Surrogate-model predictions

Crystal & Symmetry & System & Method & Result \\
\hline
monoclinic ZrO2 & - & Al in interstitial configuration with charge +1 & ML-predicted r2SCAN & hopping barrier for long-range diffusion 2.55 eV \\
Y3Al5O12 & Ia-3d & interstitial Fe in the +2 charge state, garnet & estimated r2SCAN & diffusion barrier 0.73 eV \\
quartz-type GeO2 & - & C_O–V_O pair in the 0 charge state & surrogate r2SCAN & energy barrier for diffusion (excluding formation) 3.09 eV \\
C & - & substitutional Sc on the C sublattice diffusing with a C vacancy [-2], diamond-cubic & surrogate r2SCAN & hopping barrier for long-range diffusion 8.1 eV \\
ZnS & F-43m & 0 state of Be interstitial, zinc-blende & ML-estimated r2SCAN & migration energy 0.91 eV \\
zinc-blende BAs & - & Mn_B with a neighbouring V_B carrying total charge +2 & estimated r2SCAN & activation energy for migration 3.77 eV \\
SiO2 & P3221 & migration of interstitial boron, α-quartz, charge +1 & ML-predicted r2SCAN & diffusion barrier 1.58 eV \\
BN & F-43m & Cu migration by the vacancy mechanism, zinc-blende, on B's site, paired with a vacancy of B, charge -5 & estimated r2SCAN & rate-limiting migration barrier 2.88 eV \\
MgO & - & -2 state of interstitial C atoms, rock-salt & ML-predicted r2SCAN & long-range migration barrier 2.24 eV \\
AlAs & - & Br_As-V_As pair in charge state -2, zinc-blende & ML-estimated HSE06 & diffusion barrier 2.85 eV \\
ZnO & P63mc & As hopping via vacancies, wurtzite, on O's site, paired with a vacancy of O, charge -1 & ML-r2SCAN & activation energy for migration 2.77 eV \\
cuprite Cu2O & - & Ru_i in the +3 charge state & estimated r2SCAN & energy barrier for diffusion (excluding formation) 1.07 eV \\